Estimated by a model fitted to DFT

NbSi2(10-11) on a rhombohedral Ga2O3(01-12) substrate by ML-predicted r²SCAN+rVV10 (remark: this method failed a lab check: work of separation) → work of separation 1.88 J/m2